According to an ML model of a dielectric-dependent hybrid + SOC, BaGe₀.₅Ti₀.₅O₃/KSbO₃, pseudomorphic on Ba₀.₅Sr₀.₅Sn₀.₂₅Ge₀.₇₅O₃(001) (remark: this method failed a lab check) has a conduction band offset of the second layer with respect to the first layer of -3.2 eV.